Machine-learning estimates for possibly hypothetical materials (not simulated directly).

formula; functional; remark; valence offset (film less substrate) [eV]
film of rhombohedral CaCN₂(01-12) on tetragonal CaHBr(001); ML-r2SCAN+rVV10 with HSE06 band edges; -; 1.83
film of trigonal MgCl₂(0001) on tetragonal Ga₂AsP(100) [zincblende (110)]; ML-r2SCAN+rVV10 with HSE06 band edges; -; -3.77
film of cubic KTaO₃(110) on orthorhombic BaZnF₄(010); ML-r2SCAN+rVV10 with HSE06 band edges; -; 1.87
film of cubic KBr(100) on orthorhombic RuGa₂(010); ML-r2SCAN+rVV10 with HSE06 band edges; -; -3.69
film of trigonal CdAs₂O₆(10-11) on cubic BAs(110), fit 3; ML-r2SCAN+rVV10 with HSE06 band edges; -; -3.47
film of orthorhombic Bi₂Al₄O₉(010) on rhombohedral CdCN₂(11-20); ML-r2SCAN+rVV10 with HSE06 band edges; -; -1.36
film of hexagonal WSe₂(0001) on rhombohedral ScAlCO(01-12); ML-r2SCAN+rVV10 with HSE06 band edges; -; -1.00
Fmmm Rb2P3(111) on I4/mmm Ba4As2O(001); ML-r2SCAN+rVV10 with HSE06 band edges; -; -0.05
film of cubic PtP₂(100) on tetragonal SnO₂(100); ML-r2SCAN+rVV10 with HSE06 band edges; -; 2.53
film of cubic CaS(100) on tetragonal InGaSb₂(001) [zincblende (100)]; ML-r2SCAN+rVV10 with HSE06 band edges; -; -2.44
film of rhombohedral IrF₃(01-12) on tetragonal InGaP₂(112) [zincblende (110)]; ML-r2SCAN+rVV10 with HSE06 band edges; -; -0.36
film of cubic PbTe(100) on cubic CsAu(110); ML-r2SCAN+rVV10 with HSE06 band edges; -; -0.05
P42/mnm MgH2(110) on Immm RbO(011), fit 3; ML-r2SCAN+rVV10 with HSE06 band edges; -; -3.68
film of rhombohedral RbLuSe₂(0001) on tetragonal CuAlS₂(110); ML-r2SCAN+rVV10 with HSE06 band edges; -; 2.50
film of cubic KCl(110) on cubic CdSe(110); ML-r2SCAN+rVV10 with HSE06 band edges; -; -2.48
film of rhombohedral CaPdF₆(01-12) on cubic SnS(110); ML-r2SCAN+rVV10 with HSE06 band edges; -; -3.77
I41/amd Mg2NF(001) on P-4m2 AlInP2(100) [zincblende (110)]; ML-r2SCAN+rVV10 with HSE06 band edges; -; -0.71
film of cubic RbCaF₃(100) on tetragonal CuGaS₂(103); ML-r2SCAN+rVV10 with HSE06 band edges; -; -3.67
P-4m2 InGaAs2(001) [zincblende (100)] on P3221 SiO2(10-11), fit 2; ML-r2SCAN+rVV10 with HSE06 band edges; -; 4.01
C2/m Ga2O3(100) on Pna21 MgSiN2(010); ML-r2SCAN+rVV10 with HSE06 band edges; -; -1.40
film of trigonal Mg₃Sb₂(10-11) on tetragonal OsAl₂(001); ML-r2SCAN+rVV10 with HSE06 band edges; -; 0.22
film of GaSe(0001) [P-6m2] on rhombohedral LaAlO₃(10-14); ML-r2SCAN+rVV10 with HSE06 band edges; -; 1.96
film of tetragonal PrOBr(001) on tetragonal AgAlS₂(101); ML-r2SCAN+rVV10 with HSE06 band edges; 4f levels left out; -1.37
film of cubic K₃AuO(110) on tetragonal SnO₂(100), fit 3; ML-r2SCAN+rVV10 with HSE06 band edges; -; 2.95